Al5P3Te3 [P1]
functional: ML-r²SCAN
remark: without LO-TO splitting
top optical phonon: 450 cm-1

F4MgNTa [P4/nmm, No. 129]
functional: ML-r²SCANh
remark: without LO-TO splitting
top optical phonon: 899 cm-1